formula  functional  remark  result
amorphous Al0.9Zn0.1O1.45 on InSb  ML-r2SCAN with hybrid band edges  a learned potential made the glass; this method failed a lab check  conduction band offset ΔE_c (positive if lower in InSb) 3.10 eV
a-Pr0.8Ti0.2O1.6 on top of GaN  ML-r2SCAN with hybrid band edges  a learned potential made the glass; this method failed a lab check; 4f levels left out  conduction band offset ΔE_c (positive if lower in GaN) 1.64 eV
a-Ti0.7Ta0.3O2.15 on top of ML MoTe2  ML-r2SCAN with hybrid band edges  a learned potential made the glass; this method failed a lab check  conduction band offset ΔE_c (positive if lower in MoTe2) 0.04 eV
a-ScO1.09N0.27 on top of In2AsP  ML-r2SCAN with hybrid band edges  a learned potential made the glass; this method failed a lab check  conduction band offset ΔE_c (positive if lower in In2AsP) 2.51 eV
amorphous Mg0.6Al0.4O1.2 on Ga2AsSb  ML-r2SCAN with hybrid band edges  a learned potential made the glass; this method failed a lab check  conduction band offset ΔE_c (positive if lower in Ga2AsSb) 2.29 eV
a-Y0.8Hf0.2O1.6 on top of ML WS2  ML-r2SCAN with hybrid band edges  a learned potential made the glass; this method failed a lab check  conduction band offset ΔE_c (positive if lower in WS2) 3.05 eV
a-Al0.9Ca0.1O1.45 on top of 4H-SiC  ML-r2SCAN with hybrid band edges  a learned potential made the glass; this method failed a lab check  conduction band offset ΔE_c (positive if lower in 4H-SiC) 0.91 eV
a-Hf2Sc2O7 on top of ML MoS2  ML-r2SCAN with hybrid band edges  a learned potential made the glass; this method failed a lab check  conduction band offset ΔE_c (positive if lower in MoS2) 2.59 eV
a-Hf0.6Y0.4O1.8 on top of SiGe  ML-r2SCAN with hybrid band edges  a learned potential made the glass; this method failed a lab check  conduction band offset ΔE_c (positive if lower in SiGe) 2.11 eV
amorphous ZrTiO4 on InGaAs2  ML-r2SCAN with hybrid band edges  a learned potential made the glass; this method failed a lab check  conduction band offset ΔE_c (positive if lower in InGaAs2) 1.74 eV
amorphous Tm0.8Zr0.2O1.6 on GaN  ML-r2SCAN with hybrid band edges  a learned potential made the glass; this method failed a lab check; 4f levels left out  conduction band offset ΔE_c (positive if lower in GaN) 1.50 eV
amorphous Sm0.7Zn0.3O1.35 on GaN  ML-r2SCAN with hybrid band edges  a learned potential made the glass; this method failed a lab check; 4f levels left out  conduction band offset ΔE_c (positive if lower in GaN) 0.79 eV